Estimated by a model fitted to DFT

α-quartz SiO2, C on Si's site next to Nb on Si's site
functional: surrogate HSE06
association energy for C_Si(0) + Nb_Si(-1) → C_Si–Nb_Si(-1): 1.49 eV

wurtzite GaN, In-on-Ga substitution and substitutional La on the Ga site on neighbouring sites
functional: ML-estimated HSE06
stabilization energy of the pair in In_Ga(0) + La_Ga(0) → In_Ga–La_Ga(0): -0.04 eV

4H-SiC, single Na atom replacing C adjacent to a single B atom replacing Si
functional: surrogate HSE06
remark: shallow levels aren't counted
ε(+1/0) referenced to the valence band edge: 1.31 eV

bulk hexagonal BN, Si on B's site next to interstitial Be
functional: surrogate HSE06
stabilization energy of the pair in Si_B(+1) + Be_i(0) → Si_B–Be_i(+1): 2.69 eV